Surrogate-model predictions for real and hypothetical materials (not calculations).

We ran ML-r²SCAN+rVV10 on 1L-ZrNCl supported on As(0001) and found that its Wad (unrelaxed) is 0.2 J/m2.

We ran ML-r²SCAN+rVV10 on 1L-BiOI supported on Pt(111) and found that its Wad (unrelaxed) is 0.6 J/m2.

When 1L-Bi₂Te₃ supported on Pt₃Sn(111) is calculated with ML-r²SCAN+rVV10, the Wad (unrelaxed) is 1.1 J/m2.

When 1L-Bi₂Se₃ supported on Ta(110) is calculated with ML-r²SCAN+rVV10, the Wad (unrelaxed) is 5.5 J/m2.

When monolayer HfSe2 on Au(110) is calculated with ML-r²SCAN+rVV10, the Wad (unrelaxed) is 0.7 J/m2.

We ran ML-r²SCAN+rVV10 on 1L-SnS supported on AuIn₂(111) and found that its Wad (unrelaxed) is 0.6 J/m2.

We ran ML-r²SCAN+rVV10 on monolayer MoSSe (Se side down) on Ti2CCl2 and found that its Wad (unrelaxed) is 0.3 J/m2.

We ran ML-r²SCAN+rVV10 on 1L-MoTe₂ supported on MoSi₂(110) and found that its Wad (unrelaxed) is 0.9 J/m2.